Estimated by a model fitted to DFT

Re(0001) [P6₃/mmc]/Cu(110) [Fm3̄m] by ML-r²SCAN+rVV10 => work per unit area to separate the interface into two free surfaces 3.61 J m⁻²
TiGa₃(112) [I4/mmm]/Cu₃VS₄(110) [P4̄3m] by ML-r²SCAN+rVV10 (remark: this method failed a lab check: work of separation) => work per unit area to separate the interface into two free surfaces 1.28 J m⁻²
P-62m Pt2Ge(10-11) on Cmcm MgTi2O5(001) by ML-r²SCAN+rVV10 (remark: this method failed a lab check: work of separation) => work per unit area to separate the interface into two free surfaces 1.03 J m⁻²
TiAl₃(112) [I4/mmm]/BaAgSb(0001) [P6₃/mmc] by ML-r²SCAN+rVV10 (remark: this method failed a lab check: work of separation) => work per unit area to separate the interface into two free surfaces 0.64 J m⁻²
CsPbCl₃(100) [Pm3̄m]/Sr₂TiO₄(001) [I4/mmm] by ML-r²SCAN+rVV10 => work per unit area to separate the interface into two free surfaces 0.8 J m⁻²
P4/nmm SrHBr(001) on P4/nmm AgLaOS(001) by ML-r²SCAN+rVV10 => work per unit area to separate the interface into two free surfaces 0.47 J m⁻²
Na(110) on KMgF3(110) (cubic perovskite structure) by ML-r²SCAN+rVV10 (remark: this method failed a lab check: a work of adhesion's change between two substrates) => reversible work per unit area to separate the interface into two free surfaces 0.39 J m⁻²
Nb₃Al₂C(100) [P4₁32]/Mo₃Si(100) [Pm3̄n] by ML-r²SCAN+rVV10 => work per unit area to separate the interface into two free surfaces 4.83 J m⁻²
Ta₄N₅(100) [I4/m]/Ba₂Nb₅O₉(001) [P4/mmm] by ML-r²SCAN+rVV10 => work per unit area to separate the interface into two free surfaces 1.88 J m⁻²
PdCoO₂(011̄2) [R3̄m]/RuAl(100) [Pm3̄m] by ML-r²SCAN+rVV10 => work per unit area to separate the interface into two free surfaces 3.07 J m⁻²
PdF₄(100) [Fdd2]/HfS₂(0001) [P3̄m1] by ML-r²SCAN+rVV10 => work per unit area to separate the interface into two free surfaces 0.44 J m⁻²
Zn(0001) [P6₃/mmc]/MgAl₂Se₄(0001) [R3̄m] by ML-r²SCAN+rVV10 (remark: this method failed a lab check: work of separation) => work per unit area to separate the interface into two free surfaces 0.34 J m⁻²
Pm-3m TbMg(100) on Fd-3m YPt2(111) by ML-r²SCAN+rVV10 => work per unit area to separate the interface into two free surfaces 3.44 J m⁻²
Im-3m Ta(110) on P-62m Pt2Ge(10-11) by ML-r²SCAN+rVV10 => work per unit area to separate the interface into two free surfaces 4.74 J m⁻²
AlB₂(0001) [P6/mmm]/Ga₄GeO₈(201̄) [C2/m] by ML-r²SCAN+rVV10 (remark: this method failed a lab check: work of separation) => work per unit area to separate the interface into two free surfaces 0.96 J m⁻²
TaMoN(001) [P4/nmm]/Fe₃O₄(100) [Fd3̄m] by ML-r²SCAN+rVV10 => work per unit area to separate the interface into two free surfaces 2.42 J m⁻²
Pm-3m MgPd(110) on Pm-3m NbIr3(100) by ML-r²SCAN+rVV10 => work per unit area to separate the interface into two free surfaces 3.61 J m⁻²
HfMo₂(111) [Fd3̄m]/KLaTe₂(0001) [R3̄m] by ML-r²SCAN+rVV10 (remark: this method failed a lab check: work of separation) => work per unit area to separate the interface into two free surfaces 0.44 J m⁻²
RuGe(110) [P2₁3]/Li₂AgSb(110) [F4̄3m] by ML-r²SCAN+rVV10 => work per unit area to separate the interface into two free surfaces 1.58 J m⁻²
VRh₃(100) [Pm3̄m]/HoMg(100) [Pm3̄m] by ML-r²SCAN+rVV10 => work per unit area to separate the interface into two free surfaces 4.31 J m⁻²
Ba(110) on In2O3(01−12) (corundum structure) by ML-r²SCAN+rVV10 (remark: this method failed a lab check: a work of adhesion's change between two substrates) => reversible work per unit area to separate the interface into two free surfaces 2.56 J m⁻²
Ti(0001) [P6₃/mmc]/Pt₃Si(101̄) [C2/m] by ML-r²SCAN+rVV10 => work per unit area to separate the interface into two free surfaces 5.1 J m⁻²
TaSb₂(001) [C2/m]/LaNbO₄(221̄) [C2/c] by ML-r²SCAN+rVV10 (remark: this method failed a lab check: work of separation) => work per unit area to separate the interface into two free surfaces 1.75 J m⁻²
Pt(111) [Fm3̄m]/Na(111) [Im3̄m] by ML-r²SCAN+rVV10 => work per unit area to separate the interface into two free surfaces 2.19 J m⁻²